Machine-learning estimates for possibly hypothetical materials:

- 51.5SiO2-22.7Al2O3-25.8MgO glass (mol%): ML-r2SCAN+rVV10 (remark: a learned potential made the glass) ΔE_f -3.06 eV/atom
- amorphous Fe65B9Ni18Si8: ML-r2SCAN meta-GGA (remark: a learned potential made the glass) ΔE_f -0.01 eV/atom
- B47Nb26H21O6 glass (density 2.116 g/cm³): ML-r2SCAN+rVV10 (remark: a learned potential made the glass) ΔE_f -0.34 eV/atom
- As39Ta25Se36 glass: ML-r2SCAN+rVV10 (remark: a learned potential made the glass) ΔE_f -0.43 eV/atom
- Al0.45Si0.39La0.16O1.407N0.192 glass: ML-r2SCAN+rVV10 (remark: a learned potential made the glass) ΔE_f -2.97 eV/atom
- amorphous Si63B33Fe4 oxide: ML-r2SCAN+rVV10 (remark: a learned potential made the glass) ΔE_f -2.83 eV/atom
- 56.8GeO2-23.5In2O3-19.8SiO2 glass (mol%): ML-r2SCAN+rVV10 (remark: a learned potential made the glass) ΔE_f -1.94 eV/atom
- Si13Sb5Te82 glass: ML-r2SCAN+rVV10 (remark: a learned potential made the glass) ΔE_f 0.07 eV/atom
- 65.8SiO2-22.1K2O-8.7B2O3-3.4Na2O glass (mol%): ML-r2SCAN+rVV10 (remark: a learned potential made the glass) ΔE_f -2.72 eV/atom
- glassy Co39Fe36Ta12Hf13: ML-r2SCAN meta-GGA (remark: a learned potential made the glass) ΔE_f 0.01 eV/atom
- Si0.49La0.31Zr0.2O1.021N0.55 glass: ML-r2SCAN+rVV10 (remark: a learned potential made the glass) ΔE_f -2.68 eV/atom
- amorphous Al37W26Si19B18 oxynitride with 45% N: ML-r2SCAN+rVV10 (remark: a learned potential made the glass) ΔE_f -1.94 eV/atom
- 65.9SnO2-22Nb2O5-12.2GeO2 glass (mol%): ML-r2SCAN+rVV10 (remark: a learned potential made the glass) ΔE_f -2.15 eV/atom
- amorphous Fe73B23Si4: ML-r2SCAN meta-GGA (remark: a learned potential made the glass) ΔE_f -0.01 eV/atom
- Ge16As7Se73S4 glass: ML-r2SCAN+rVV10 (remark: a learned potential made the glass) ΔE_f -0.08 eV/atom
- Zr47B25H28 glass (density 2.004 g/cm³): ML-r2SCAN+rVV10 (remark: a learned potential made the glass) ΔE_f -0.43 eV/atom
- 57SrO-43ZrO2 glass (mol%): ML-r2SCAN+rVV10 (remark: a learned potential made the glass) ΔE_f -3.41 eV/atom
- P85Si15 glass (density 2.713 g/cm³): ML-r2SCAN+rVV10 (remark: a learned potential made the glass) ΔE_f 0.20 eV/atom
- 41B2O3-50.7SiO2-8.2Al2O3 glass (mol%): ML-r2SCAN+rVV10 (remark: a learned potential made the glass) ΔE_f -2.74 eV/atom
- 71SiO2-20CaO-9MgO glass (mol%): ML-r2SCAN+rVV10 (remark: a learned potential made the glass) ΔE_f -3.07 eV/atom
- glassy W60Si22Zr18: ML-r2SCAN meta-GGA (remark: a learned potential made the glass) ΔE_f 0.03 eV/atom
- 69SnO2-16HfO2-15SiO2 glass (mol%): ML-r2SCAN+rVV10 (remark: a learned potential made the glass) ΔE_f -2.20 eV/atom
- 58SiO2-42ZrO2 glass (mol%): ML-r2SCAN+rVV10 (remark: a learned potential made the glass) ΔE_f -3.22 eV/atom
- 83SiO2-9.9Li2O-7Al2O3 glass (mol%): ML-r2SCAN+rVV10 (remark: a learned potential made the glass) ΔE_f -2.95 eV/atom
- Zr0.63La0.37O1.189N0.418 glass: ML-r2SCAN+rVV10 (remark: a learned potential made the glass) ΔE_f -3.14 eV/atom
- B0.52Hf0.48O1.491N0.166 glass: ML-r2SCAN+rVV10 (remark: a learned potential made the glass) ΔE_f -2.95 eV/atom
- 48.1In2O3-51.9HfO2 glass (mol%): ML-r2SCAN+rVV10 (remark: a learned potential made the glass) ΔE_f -2.52 eV/atom
- glassy Fe54B20Co26: ML-r2SCAN meta-GGA (remark: a learned potential made the glass) ΔE_f 0.01 eV/atom
- amorphous Zn88Sn12 oxide: ML-r2SCAN+rVV10 (remark: a learned potential made the glass) ΔE_f -1.58 eV/atom
- 26.7Al2O3-21.5La2O3-26.7PbO-25.2WO3 glass (mol%): ML-r2SCAN+rVV10 (remark: a learned potential made the glass) ΔE_f -2.92 eV/atom
- 34.2Al2O3-33.6MgO-32.2SiO2 glass (mol%): ML-r2SCAN+rVV10 (remark: a learned potential made the glass) ΔE_f -3.09 eV/atom
- 81ZrO2-12.5Ta2O5-6.5La2O3 glass (mol%): ML-r2SCAN+rVV10 (remark: a learned potential made the glass) ΔE_f -3.56 eV/atom